# Estimates from a network trained on simulations for known or invented materials

Calculations on MgPtCdGa in P3̄m1, No. 164 with ML-r2SCAN yield a resistivity ρ at 300 K of 9.1 μΩ·cm.